Estimates for ideal, clean interfaces

With ML-r2SCAN+rVV10, we obtain for fcc Cu(110)/hexagonal CaAgAs(10$\bar{1}$0) (remark: this method failed a lab check: work of separation) a separation work of 2.31 J m⁻².
With ML-r2SCAN+rVV10, we obtain for I41/amd LuPO4(100) on R-3m SrUO4(01-12) a separation work of 0.88 J m⁻².
With ML-r2SCAN+rVV10, we obtain for a Pt$_{3}$Sn(111)/C49-type TiSi$_{2}$(111) stack (remark: this method has passed no lab check, and failed one on pairs that react) an ideal work of separation (W$_{sep}$) of 3 J m⁻².
With ML-r2SCAN+rVV10, we obtain for Bi(0001) on V-ended SrVO3(001) (cubic perovskite structure) (remark: this method has passed no lab check, and failed one on pairs that react) an ideal work of separation (W$_{sep}$) of 0.57 J m⁻².
With ML-r2SCAN+rVV10, we obtain for tetragonal Ir$_{3}$Si(110)/rhombohedral BiI$_{3}$(0001) (remark: this method failed a lab check: work of separation) a separation work of 1.24 J m⁻².
With ML-r2SCAN+rVV10, we obtain for hexagonal NiSb(10$\bar{1}$0)/orthorhombic Sr$_{2}$Ge(001) (remark: this method failed a lab check: work of separation) a separation work of 1.47 J m⁻².
With ML-r2SCAN+rVV10, we obtain for bcc Li(111)/CrB-type TaB(001) a separation work of 2.62 J m⁻².
Calculations on cubic Mo$_{3}$Si(111)/cubic SrMg(111) with ML-r2SCAN+rVV10 yield a separation work of 2.45 J m⁻².
Calculations on fcc Cu(100)/A15 Nb$_{3}$Te(110) with ML-r2SCAN+rVV10 yield a separation work of 3.98 J m⁻².
Calculations on cubic Ge(111)/cubic GaP(111)B with ML-r2SCAN+rVV10 yield a separation work of 1.89 J m⁻².
Calculations on hexagonal KSnAs(10$\bar{1}$0)/chalcopyrite CuInTe$_{2}$(001) with ML-r2SCAN+rVV10 yield a separation work of 0.78 J m⁻².
With ML-r2SCAN+rVV10, we obtain for Fm-3m La(100) on Im-3m W(110) a separation work of 3 J m⁻².
With ML-r2SCAN+rVV10, we obtain for hexagonal WN(0001)/hexagonal MoTe$_{2}$(0001) (remark: this method failed a lab check: work of separation) a separation work of 1.72 J m⁻².
Calculations on Pm-3n Nb3Sn(100) on R-3m KLaO2(10-14) with ML-r2SCAN+rVV10 (remark: this method failed a lab check: work of separation) yield a separation work of 1.43 J m⁻².
With ML-r2SCAN+rVV10, we obtain for P63/mmc Ti(0001) on I4/mcm Hf2Ge(112) a separation work of 3.96 J m⁻².
Calculations on RuAl(110) on Y2SiO5(001) (X2 oxyorthosilicate structure) with ML-r2SCAN+rVV10 (remark: this method failed a lab check: a work of adhesion's change between two substrates) yield an ideal work of separation (W$_{sep}$) of 1.15 J m⁻².
With ML-r2SCAN+rVV10, we obtain for orthorhombic Ti$_{6}$Ge$_{5}$(011)/fcc Cu(111) a separation work of 2.94 J m⁻².
Calculations on cubic ZrN(100)/TiSi$_{2}$(010) (Cmcm) with ML-r2SCAN+rVV10 yield a separation work of 2.43 J m⁻².
Calculations on a Zn(0001)/Ti-terminated PbTiO$_{3}$(100) stack with ML-r2SCAN+rVV10 (remark: this method failed a lab check: a work of adhesion's change between two substrates) yield an ideal work of separation (W$_{sep}$) of 0.69 J m⁻².
With ML-r2SCAN+rVV10, we obtain for CuAu(101) on Al2O3(01−12) (corundum structure) (remark: this method failed a lab check: a work of adhesion's change between two substrates) an ideal work of separation (W$_{sep}$) of 0.93 J m⁻².
With ML-r2SCAN+rVV10, we obtain for Pm-3m TiIr3(100) on P63/mmc Re(10-10) a separation work of 6.15 J m⁻².
Calculations on C2/m TaSb2(10-1) on Fm-3m Ir(110) with ML-r2SCAN+rVV10 yield a separation work of 3.4 J m⁻².
With ML-r2SCAN+rVV10, we obtain for tetragonal MoSi$_{2}$(001)/tetragonal ZnF$_{2}$(110) (remark: this method failed a lab check: work of separation) a separation work of 1.57 J m⁻².
Calculations on I-42d SiO2(001) on P2/c ScNbO4(11-1) with ML-r2SCAN+rVV10 yield a separation work of 1.92 J m⁻².